Ga₁₆Pt₁₀Nb₅ (space group F4̄3m) / ML-DFT-r2SCAN / formation energy -0.61 eV per atom
(100) Y₃Sc₆N surface (space group Cmc2₁) / ML-DFT-r2SCAN / surface energy 1.09 J/m²
BAs₂LuO₆ (space group R3) / ML-r²SCAN+U and HSE06 / electronic permittivity 3.08
Tl2TeWBr2O8 (space group Pmc21) / ML-r²SCAN+rVV10 (remark: without LO-TO splitting) / highest zone-center phonon frequency 918 cm⁻¹
Nb₃Ta₃LiCsO₁₆ (space group Pmmn) / ML-DFT-r2SCAN / static dielectric constant 40.5
Pd₃Ni₂Zn₂ (space group P4/mbm) / ML-DFT-r2SCAN / estimated band gap 0.00 eV
amorphous As85Ti15 oxynitride with 40% N / ML-DFT-r2SCAN (remark: a learned potential made the glass) / estimated gap with tail states 1.87 eV
Bi6CaTe10 (space group R-3m), (0001) surface, from the bulk band edges / ML-r²SCAN+rVV10 / ionization potential 5.31 eV
OsPS (space group P2₁/c), point defect F_S / ML-DD-RSH-CAM (remark: further charges may be stable) / transition level above valence band (0/-1) 1.09 eV
SnB₄O₇ (space group P2/c) / ML-DFT-HSE06 / estimated band gap 4.58 eV
amorphous zinc gallium tungsten magnesium oxide (Zn/(Zn+Ga+W+Mg) = 0.31, W/(Zn+Ga+W+Mg) = 0.27, Mg/(Zn+Ga+W+Mg) = 0.1) / ML-r²SCAN+rVV10 (remark: a learned potential made the glass) / formation energy -2.05 eV/atom
Ti2RuRh (space group Fm-3m), (111) surface / ML-RPBE / adsorption energy of O by RPBE -2.01 eV
SrS(100)/CdTe(110) / ML-r²SCAN+rVV10 with HSE06 band edges / valence offset (film less substrate) -0.87 eV
InₓGa₁₋ₓN (x = 0.25)/InₓGa₁₋ₓN (x = 0.125), strained to GaN (0001) / ML-HSE06 + SOC (remark: this method failed a lab check) / hole barrier from the first layer into the second 0.13 eV
MgBa₂Cl₆ (space group Immm) / ML-r²SCAN+rVV10 / hole mass 2.10 m_e
WC(101̄1)/BeTe(110) / ML-r²SCAN+rVV10 with HSE06 band edges (remark: this method failed a lab check) / electron barrier 1.40 eV
In0.1875Al0.125Ga0.6875N/In0.125Al0.875N on GaN(10−10) / ML-HSE06 + SOC (remark: this method failed a lab check) / electron barrier from the first layer into the second 0.86 eV
amorphous AlMgON (34.5 at.% Al, 8.1 at.% Mg, 52.2 at.% O and 5.2 at.% N) / ML-DFT-HSE06 (remark: a learned potential made the glass) / estimated gap with tail states 4.26 eV
(001) Au₃PdMo₄C₂ surface (space group Cm) / ML-DFT-r2SCAN / work function 4.87 eV
Ge₁₋ₓSnₓ (x = 0.125)/Si₁₋ₓSnₓ (x = 0.03125), strained to Si₀.₂₅Ge₀.₇₅ (001) / ML-HSE06 + SOC (remark: this method failed a lab check) / electron barrier from the first layer into the second -0.57 eV
K(110) bonded to B-type pentoxide-structured Nb₂O₅(100) / ML-r²SCAN+rVV10 (remark: this method failed a lab check) / work of separation 1.08 J/m²
Mn₅OF₁₁ (space group P1) / ML-r²SCAN+U / mean electron effective mass 4.1 electron masses
bilayer Nb2CS2 / ML-r²SCAN+rVV10 (remark: this method failed a lab check) / work of separation 0.384 J/m²
In₀.₅Al₀.₁₈₇₅Ga₀.₃₁₂₅As/InₓGa₁₋ₓAs (x = 0.8125), strained to InP (001) / ML-HSE06 + SOC (remark: this method failed a lab check) / hole barrier from the first layer into the second -0.19 eV
ZnTi₄B₄ (space group P4mm) / ML-DFT-r2SCAN / formation energy -0.80 eV per atom
Pt₃Ga deposited on InAlAs₂(110) / ML-DFT-r2SCAN / interface energy 0.18 J/m²
Re(0001) grown on CdCN₂(011̄2) / ML-r²SCAN+rVV10 (remark: this method failed a lab check) / work of separation 1.58 J/m²
Nb₅Ac₉Ge₃S₁₄ (space group Cm) / ML-DFT-r2SCAN / bulk modulus 78 GPa
I4/mmm Pt2Si(101) on Fm-3m SrS(100) / ML-r²SCAN+rVV10 with HSE06 band edges (remark: this method failed a lab check) / electron barrier 1.43 eV
amorphous Ge-Si-Se (36 at.% Si and 23 at.% Se, balance Ge) / ML-r²SCAN+D3 (remark: a learned potential made the glass) / estimated gap without tail states 1.45 eV
W(110) bonded to Pd-terminated delafossite-structured PdCoO₂(0001) / ML-r²SCAN+rVV10 (remark: this method failed a lab check) / work of separation 5.86 J/m²
BaPd(010) grown on hexagonal MoTe₂(0001) / ML-r²SCAN+rVV10 (remark: this method failed a lab check) / work of separation 0.68 J/m²